Source of all values: a machine-learned model estimating the named method's output, not calculations or measurements. Some random noise has been added.

Checked the estimated HSE06 hybrid DFT trapping energy (energy released when the neutral cluster binds one more neutral interstitial) for the Zn interstitial attached to a single InV defect in Ge and got 3.6 eV.
This section concerns the Bi–Co complex (Bi_Ge–Co_Ge) in germanium (Ge), whose association energy (neutral defects, positive = bound) in estimated HSE06 hybrid DFT is about 1.50 eV.
Question: For one O atom in an interstitial position at an interface site in the FeCo2Si/Si (110) stack (remark: an idealized interface), what is the segregation energy in estimated r2SCAN meta-GGA? Answer: about -0.44 eV.
The binding energy E_b for neutral defects (isolated defects minus complex) for the (Ti_{i} + Al_{i}) complex in cuprite copper(I) oxide, according to estimated HSE06 hybrid DFT, is 1.2 eV.
Note on the S<sub>i</sub>-Nb<sub>i</sub> complex in cubic BAs: binding energy (positive if they attract) (between neutral defects) with estimated HSE06 hybrid DFT is about 1.4 eV.
The cumulative binding energy that estimated HSE06 hybrid DFT assigns to a vacancy whose nearest neighbours include two Ga and two S in germanium (Ge) (remark: all defects neutral) is about 6.0 eV.
Modelling the La (001)/GaN (11-20) (wurtzite type) interface with 1.8e14 C atoms per square centimetre (remark: not checked against measurements) with estimated r2SCAN meta-GGA, one finds that the impurity-modified work of separation is 2.62 J m-2.
For reference, the estimated r2SCAN meta-GGA best-site segregation energy for NbSi2 (CrSi2 type) on Ge (110) with a single S interstitial at the interface (remark: an idealized interface) is -4.00 eV.
In estimated HSE06 hybrid DFT, the binding energy of the complex for neutral defects (positive = bound) associated with Mg on Si's site next to interstitial Na in HfSiO4 (I41/amd) is about 6.62 eV.
The entry for Ta at an interstitial site bound to the dopant-decorated vacancy Sb4V in diamond-cubic Ge (Fd-3m) records the estimated HSE06 hybrid DFT sequential binding energy (energy with which the preformed neutral cluster holds one further neutral interstitial) as 1.5 eV.
